Source of all values: a machine-learned model estimating the named method's output, not calculations or measurements. Some random noise has been added.

[estimated HSE06] The complex binding energy (sum of the two neutral formation energies minus that of the neutral pair) for Sn substituting for N and Y at a site normally held by N in adjacent positions in the Si2N2O lattice is 1.8 eV.
The short answer is that the estimated r2SCAN interface segregation energy (referenced to the dopant inside the semiconductor, negative if the best interface site attracts it) for the Cu interstitial at the interface of Si(111) with an overlayer of Y2In (remark: an idealized interface) is -2.1 eV.
Q: What is the estimated r2SCAN work of adhesion (energy per area to part the interface into relaxed surfaces, leaving the impurity where the energy is lower) for Pb(111) on NaCl(110) (rock salt structure) with B at 3.7 atoms per nm² where the two meet (remark: not checked against measurements)? A: 0.1 J/m2.
Turning to a single Pd adatom paired with Bi substituting for Se at nearest-neighbour distance in monolayer MoSe2 (remark: all defects neutral), the estimated HSE06 pairwise binding energy amounts to 1.4 eV.
The estimated r2SCAN data give the relaxed work of adhesion for a film of Cu(001) on MnP-type NiSi(011) with Zr at a coverage of 0.80 ML at the interface (remark: not checked against measurements) as about 3.1 J/m2.
Estimated r2SCAN predicts the solute segregation energy (energy with the dopant at its preferred interface site less that with it in the semiconductor) for one Se atom in place of a host Si atom placed at the EuSi2-on-Si(110) interface (remark: an idealized interface) to be about -4.0 eV.
If estimated r2SCAN is used for the Hf interstitial at the interface of Sb on SiGe(001) (remark: an idealized interface), the resulting segregation energy (minimum dopant energy over interface sites minus its energy within the semiconductor) is -2.48 eV.
Our estimated r2SCAN estimate of the dopant segregation energy (best interface site relative to the semiconductor interior, negative if the interface is preferred) for the NiSi2 (fluorite type)/SiGe(110) interface with an interstitial Ni atom (remark: an idealized interface) is -1.18 eV.
If estimated r2SCAN is used for Sb on the Si sublattice at the junction of Er and Si(110) (remark: an idealized interface), the resulting interface segregation energy (lowest-energy interface site minus semiconductor bulk site) is -1.42 eV.
